Estimates from a network trained on simulations for real and hypothetical materials (not simulated directly)

According to ML-r²SCAN, Ga2GeS4(010) surface (Ama2, #40) (from the bulk band edges) has an E_vac − E_VBM of 6.05 eV.

At the ML-r²SCAN+U level, Cs3ZrFeNi2O8(110) surface (C2/m, #12) (from the bulk band edges) shows an E_vac − E_VBM of 3.41 eV.

At the ML-HSE06 level, MnS(100) surface (F-43m, #216) (from the bulk band edges) shows an E_vac − E_VBM of 7.66 eV.

At the ML-r²SCAN level, Ba3Sc4O9(0001) surface (R32, #155) (from the bulk band edges) shows an E_vac − E_VBM of 2.19 eV.

At the ML-HSE06 level, Ca2TiS4(001) surface (Pnma, #62) (from the bulk band edges) shows an E_vac − E_VBM of 6.59 eV.

At the ML-r²SCAN level, the (101) surface of NaZn(SO4)F (Pnma) (from the bulk band edges) shows an E_vac − E_VBM of 7.17 eV.

At the ML-HSE06 level, NiSb2F8(100) surface (C2/c, #15) (from the bulk band edges) shows an E_vac − E_VBM of 8.24 eV.

At the ML-HSE06 level, the (110) surface of ZnS (P42/mnm) (from the bulk band edges) shows an E_vac − E_VBM of 6.84 eV.

According to ML-HSE06, MgMnO3 ilmenite(10-14) surface (from the bulk band edges) has an E_vac − E_VBM of 8.57 eV.

At the ML-r²SCAN level, the (0001) surface of ScGe3N5 (P3m1) (from the bulk band edges) shows an E_vac − E_VBM of 6.35 eV.

According to ML-HSE06, the (010) surface of Sr2PdO4 (Pbam) (from the bulk band edges) has an E_vac − E_VBM of 4.24 eV.

According to ML-r²SCAN, Pr(SnO4)Cl(010) surface (P2_1/c, #14) (from the bulk band edges) (remark: 4f levels left out) has an E_vac − E_VBM of 7.72 eV.

According to ML-r²SCAN, LiWNbO6(110) surface (Pbcn, #60) (from the bulk band edges) has an E_vac − E_VBM of 8.52 eV.

According to ML-r²SCAN+rVV10, Al9In3Si11As16(100) surface (P-43m, #215) (from the bulk band edges) has an E_vac − E_VBM of 5.04 eV.

At the ML-HSE06 level, Fr2ZnBr4(001) surface (Pnma, #62) (from the bulk band edges) shows an E_vac − E_VBM of 6.68 eV.

At the ML-HSE06 level, InHfNbO6(10-10) surface (P-31c, #163) (from the bulk band edges) shows an E_vac − E_VBM of 7.70 eV.